Neural-network predictions for materials that may not exist.

Crystal; Space group; Functional; Estimated band gap Eg [eV]
InGeSiP; R3m; ML-HSE; 1.10